Students should remember that the manganese chromium platinum oxide MnCr₇Pt₆O₁₉ has an ML-estimated volume per atom of 10.36 Å³.
For the model, intermetallic InNiGa gets an ML-estimated atomic volume of 16.1 Å³.
At room temperature, Li3RbCr2O8 has an ML-estimated atomic volume Ω of 12.96 Å³.
La₂TbBrO₄ is characterized by a room-temperature ML-estimated volume per atom of 18.94 Å³ per atom.
As a reference point, FeSiV₃O₁₀.₈S₀.₂ has an ML-estimated atomic volume of 13.37 Å³.
The reference value for the ML-estimated volume per atom of As₂H₄I₃RhSr₄ is 26 Å^3.
ZnH₁₀C₂B₂Cl₄ is known to have a room-temperature ML-estimated atomic volume Ω of 14.80 Å³.
The room-temperature ML-estimated average volume per atom in Ca8H5BrAl2O is 21 Å³.